{"formula": "Na2Au3Ga5", "sg": "Cmc21", "xc": "ML-r2SCAN meta-GGA", "bulk modulus [GPa]": 67}
{"formula": "Mg2Ti2Mn2TeO7", "sg": "Ima2", "xc": "ML-r2SCAN meta-GGA", "remark": "without LO-TO splitting", "highest zone-center phonon [cm-1]": 681}
{"formula": "Ba0.5Ca0.5HfO3/KTaO3 heterojunction on a (001) LSAT substrate", "xc": "an ML model of a dielectric-dependent hybrid + SOC", "remark": "this method failed a lab check", "hole barrier from the first layer into the second [eV]": 0.08}
{"formula": "VSi2/3C-SiC(001) interface", "xc": "ML-r2SCAN meta-GGA", "interface energy [J/m²]": 2.66}